Output of a DFT surrogate for known or invented materials (not calculations):

the PbGe0.75Ti0.25O3–LaAlO3 heterointerface on a (001) PbGeO3 substrate was studied in an ML model of a dielectric-dependent hybrid with spin–orbit coupling (remark: this method failed a lab check), where its electron barrier from the first layer into the second equals 1.86 eV.
a-HfO2 with a Be3Ti metal gate, interfacial oxygen 4.5 nm⁻² was studied in ML-r²SCAN (remark: a learned potential made the glass), where its unrelaxed work of separation equals 3.53 J/m².
Within ML-r2SCAN+rVV10 with HSE06 band edges, Fm-3m RbH(100)/P-3m1 SrMg2Sb2(0001) is found to have a valence offset (film less substrate) of -2.50 eV.
Within ML-r²SCAN, Ir3Os on amorphous HfO2 (remark: a learned potential made the glass) is found to have a unrelaxed work of separation of 1.96 J/m².
Within ML-r2SCAN+rVV10, ScPt2 (space group I4/mmm) is found to have a shear modulus of 70 GPa.
ZrTl14Si14Te7Pd3 (space group No. 9) was studied in ML-r²SCAN, where its shear modulus equals 13.2 GPa.
Within ML-r2SCAN with HSE06 band edges, K incorporated on the Ba sublattice (K_Ba) in BaF2 (space group No. 225) (remark: further charges may be stable) is found to have a transition level above valence band (0/-1) of 2.40 eV.
Within ML-r2SCAN+rVV10, C10H10Sc4PtS4 (space group No. 2) is found to have a hole mass of 2.59 m_e.
Within ML-r²SCAN, La2Pd3Ac4In (space group P-4m2) is found to have a plasma frequency of 2.71 eV.
Within ML-r²SCAN, a dilute Se solute in bcc Ca is found to have a heat of solution from its element of -2.72 eV.
Within ML-r²SCAN, the (21-34) surface of Cs2BaW2O8 (space group R-3m) is found to have an ionization potential of 6.32 eV.
Within ML-r²SCAN, the Nb6C5/CdZnTe2(001) interface is found to have an interface energy of 1.23 J/m².